According to ML-r²SCAN, Er1 In2 O14 Pt1 Ta3 [P42nm, #102] has a shear modulus of 89 GPa. According to ML-r2SCAN with HSE06 band edges, Nb3Rh on GaN(000-1) (remark: this method failed a lab check) has an electron barrier of 0.9 eV. At the ML-r2SCAN with HSE06's shift level, amorphous Si64Sr26Sn10 oxide (remark: a learned potential made the glass; this method failed a lab check) shows an estimated Tauc gap of 5.1 eV. According to ML-r²SCAN, neutral v(N) in Au4 N1 [Pm-3m, #221] (under nitrogen-rich conditions) has a formation energy of -0.3 eV. According to ML-HSE06, Li2 Mn4 N3 Na1 Se1 [P4mm, #99] has an estimated band gap of 1.0 eV. At the ML-r²SCAN level, amorphous SiO2/HfO2 with a mixed-oxide dipole layer (75% Tl, 25% Mo) (remark: a learned potential made the glass; this method failed a lab check; the HfO2 is largely crystalline) shows a threshold shift of -1.00 V. According to ML-r²SCAN, Al1 B1 Mn1 [Pmma, #51] has a formation energy of -0.3 eV per atom. At the ML-r2SCAN+rVV10 level, a-Se52Te24Ge17Sb7 (remark: a learned potential made the glass) shows a density of 4.7 g/cm³.